- B$_5$As$_3$S$_3$ (space group Cm), (010) facet: ML-r2SCAN ionization energy 5.5 eV
- C$_3$H$_{12}$NNaO$_8$P$_2$ (space group P$\bar{1}$), (001) facet: ML-r²SCAN+rVV10 ionization energy 6.6 eV
- Cd$_3$AlAsTe$_3$ (space group Pmn2$_1$), (110) facet: ML-r2SCAN ionization energy 5.5 eV
- Mg$_4$BeSe$_3$S$_2$ (space group P1), (01$\bar{1}$) facet: ML-r²SCAN+rVV10 ionization energy 6.5 eV
- BaLaO3 (space group R-3), (0001) surface: ML-r2SCAN ionization energy 2.9 eV
- Gd3Y13O24 (space group P1), (100) surface: ML-r2SCAN ionization energy 4.6 eV
- RbAg$_3$Se$_2$ (space group P$\bar{3}$m1), (20$\bar{2}$1) facet: ML-r2SCAN ionization energy 4.7 eV
- ordered Na$_{0.5}$Cs$_{1.5}$AgSb (space group P$\bar{4}$m2), (112) facet: ML-r²SCAN+rVV10 ionization energy 2.6 eV
- KAsOF$_4$ (space group P2$_1$/c), (001) facet: ML-r²SCAN+rVV10 ionization energy 7.9 eV
- Gd$_2$Zn$_2$O$_5$ (space group C2/m), (110) facet: ML-r2SCAN ionization energy 5.4 eV
- AlSiO$_3$ (space group P$\bar{3}$1m), (2$\bar{1}$$\bar{1}$1) facet: ML-r2SCAN ionization energy 6.4 eV
- magnesium orthotellurate (space group R$\bar{3}$), (0001) facet: ML-r²SCAN+U ionization energy 6.4 eV
- Be$_3$ScN$_3$ (space group P6$_3$/mmc), (21$\bar{3}$0) facet: ML-r2SCAN ionization energy 4.5 eV
- TbSb$_3$O$_9$ (space group P2$_1$/m), (10$\bar{2}$) facet: ML-r2SCAN (remark: 4f levels left out) ionization energy 6.9 eV
- ZnGaAlAs2Te (space group P3m1), (21-32) surface: ML-r2SCAN ionization energy 5.3 eV
- ScCrPa$_2$S$_8$ (space group Imm2), (130) facet: ML-r2SCAN ionization energy 6.1 eV
- Nd$_3$ZnAlO$_7$ (space group P6$_3$), (11$\bar{2}$0) facet: ML-r²SCAN+rVV10 (remark: 4f levels left out) ionization energy 4.4 eV
- NaBaP (space group P4/nmm), (001) facet: ML-r²SCAN+rVV10 ionization energy 2.2 eV
- ordered NaI$_{0.5}$Cl$_{0.5}$ (space group P4/mmm), (112) facet: ML-r2SCAN ionization energy 6.0 eV
- Y$_{12}$SiO$_{20}$ (space group I23), (301) facet: ML-r2SCAN ionization energy 5.5 eV
- Rb$_3$AlO$_4$ (space group P2$_1$/c), (110) facet: ML-r2SCAN ionization energy 2.7 eV
- Li2CuSiO4 (space group C2/c), (100) surface: ML-r2SCAN ionization energy 5.3 eV
- Zn2NiW2TeO12 (space group P2/c), (010) surface: ML-r2SCAN ionization energy 7.2 eV
- potassium pyruvate (space group P2$_1$/c), (10$\bar{2}$) facet: ML-r²SCAN+rVV10 ionization energy 5.2 eV